| Formula | Functional | Result |
|---|---|---|
| R-3c IrF3(0001) on P-3m1 CaMg2Bi2(01-11), fit 3 | ML-r2SCAN+rVV10 with HSE06 band edges | valence band offset ΔE$_{v}$ (positive if lower in CaMg$_{2}$Bi$_{2}$) -1.89 eV |
| TaBO$_{4}$ (100) on a rhombohedral Al$_{2}$O$_{3}$ (01-12) substrate, lattice match 2 | ML-r2SCAN+rVV10 with HSE06 band edges | valence band offset ΔE$_{v}$ (positive if lower in Al$_{2}$O$_{3}$) 0.35 eV |
| MgMoO$_{4}$ (110) on a Na$_{2}$PtO$_{2}$ (001) substrate | ML-r2SCAN+rVV10 with HSE06 band edges | valence band offset ΔE$_{v}$ (positive if lower in Na$_{2}$PtO$_{2}$) -3.33 eV |
| FeSe$_{2}$ (010) on a SrAu$_{2}$O$_{4}$ (110) substrate, lattice match 2 | ML-r2SCAN+rVV10 with HSE06 band edges | valence band offset ΔE$_{v}$ (positive if lower in SrAu$_{2}$O$_{4}$) 1.19 eV |
| CsCl (110) on an InGaAs$_{2}$ (112) [zincblende (110)] substrate | ML-r2SCAN+rVV10 with HSE06 band edges | valence band offset ΔE$_{v}$ (positive if lower in InGaAs$_{2}$) -3.28 eV |
| KLuS$_{2}$ (10-14) on a Mg$_{2}$Si (111) substrate | ML-r2SCAN+rVV10 with HSE06 band edges | valence band offset ΔE$_{v}$ (positive if lower in Mg$_{2}$Si) -2.49 eV |
| KLuS$_{2}$ (10-14) on a ZnCr$_{2}$O$_{4}$ (110) substrate | ML-r2SCAN+rVV10 with HSE06 band edges | valence band offset ΔE$_{v}$ (positive if lower in ZnCr$_{2}$O$_{4}$) 1.02 eV |
| hexagonal CdS (10-10) on a MoSe$_{2}$ (0001) substrate | ML-r2SCAN+rVV10 with HSE06 band edges | valence band offset ΔE$_{v}$ (positive if lower in MoSe$_{2}$) -0.95 eV |
| BaTe (100) on a MgRh$_{2}$O$_{4}$ (110) substrate | ML-r2SCAN+rVV10 with HSE06 band edges | valence band offset ΔE$_{v}$ (positive if lower in MgRh$_{2}$O$_{4}$) 0.69 eV |
| ZnGeAs$_{2}$ (110) on a MgPSe$_{3}$ (0001) substrate | ML-r2SCAN+rVV10 with HSE06 band edges | valence band offset ΔE$_{v}$ (positive if lower in MgPSe$_{3}$) 1.54 eV |
| Pm-3m KMgF3(100) on P-3m1 Ge2As2Te5(0001) | ML-r2SCAN+rVV10 with HSE06 band edges | valence band offset ΔE$_{v}$ (positive if lower in Ge$_{2}$As$_{2}$Te$_{5}$) -4.31 eV |
| MgGeAs$_{2}$ (110) on a K$_{2}$S (111) substrate | ML-r2SCAN+rVV10 with HSE06 band edges | valence band offset ΔE$_{v}$ (positive if lower in K$_{2}$S) -0.19 eV |